Neural-network predictions for known or invented materials:

Compound & Theory & Interface energy [J/m²] \\
\hline
TaNi$_{2}$ deposited on Ge(110) & ML-r²SCAN & 0.81 \\
MgB$_{2}$ deposited on GaSb(001) & ML-r²SCAN & 0.83 \\
Cr3Si on SiGe(001) & ML-r²SCAN & 1.95 \\
Zr$_{3}$Si$_{2}$ deposited on SiGe(110) & ML-r²SCAN & 0.84 \\
ErPt$_{3}$ deposited on c-BN(001) & ML-r²SCAN & 3.90 \\
Zr$_{2}$Rh deposited on AlGaN$_{2}$(000$\bar{1}$) & ML-r²SCAN & -1.09 \\
VPd3 on Si(110) & ML-r²SCAN & -0.86 \\
TaIr deposited on GaSb(001) & ML-r²SCAN & 1.10 \\
ScPd deposited on AlN(0001) & ML-r²SCAN & 1.52 \\
ZrGa deposited on CdS(10$\bar{1}$0) & ML-r²SCAN & -0.61 \\
K on AlP(001) & ML-r²SCAN & 0.30 \\
MoIr$_{3}$ deposited on InGaAs$_{2}$(110) & ML-r²SCAN & 1.26 \\